Surrogate-model predictions

According to ML-predicted r²SCAN+rVV10, Fm-3m Ir(111) on Pm-3m BaZrO3(100) (remark: this method failed a lab check: work of separation) has a work of separation of 1.5 J/m2. At the ML-predicted r²SCAN+rVV10 level, NaAlF₄(010) on a Na₃OCl(110) substrate shows a work of separation of 0.6 J/m2.